Surrogate-model predictions (not simulated directly):

CaMg$_2$P$_8$O$_{24}$ (space group P4$_2$/m, tetragonal) by ML-r2SCAN => static dielectric constant 5.51